{"formula": "LaRh2(111)/BaSnF6(11-20) Schottky contact", "xc": "ML-r2SCAN+rVV10 with HSE06 band edges", "remark": "this method failed a lab check", "Schottky barrier to the conduction band [eV]": 0.5}
{"formula": "ZrLuYGeO7", "sg": "P2_1, No. 4", "xc": "ML-r2SCAN meta-GGA", "high-frequency relative permittivity": 4.2}
{"formula": "a-SiO2/a-HfO2 (oxide layer: 75% Ce + 25% Pr)", "xc": "ML-r2SCAN meta-GGA", "remark": "a learned potential made the glass; this method failed a lab check; the HfO2 is largely crystalline", "ΔVt [V]": -0.50}
{"formula": "SrBaGe", "sg": "P4/nmm, No. 129", "xc": "ML-r2SCAN meta-GGA", "effective mass of a hole (m*h) [m_0]": 0.6}